ML-r2SCAN+rVV10 with HSE06 band edges predicts that Au (001) on ZnWO$_{4}$ (010) (wolframite structure) has a barrier height Φ$_{Bn}$ of 1.16 eV.
ML-r2SCAN+rVV10 with HSE06 band edges gives CoAl(110) on ZnAl2O4(001) (spinel structure) a barrier height Φ$_{Bn}$ of 2.46 eV.
ML-r2SCAN+rVV10 with HSE06 band edges gives Bi(0001) on ZnTiO3(10−14) (ilmenite structure) a barrier height Φ$_{Bn}$ of 1.12 eV.
ML-r2SCAN+rVV10 with HSE06 band edges gives TiN (001) on CaWO$_{4}$ (001) (scheelite structure) a barrier height Φ$_{Bn}$ of 0.58 eV.